Estimates from a network trained on simulations for real and hypothetical materials (not first-principles results)

When Rh2Ru8Si3Sn2Ti5 (R-3m, No. 166) is calculated with ML-r2SCAN+rVV10, the largest atom-resolved magnetic moment is 0.42 μ_B.
When RbNiF3 (P4/nmm) is calculated with ML-HSE06 hybrid DFT, the estimated min. direct gap is 6.17 eV.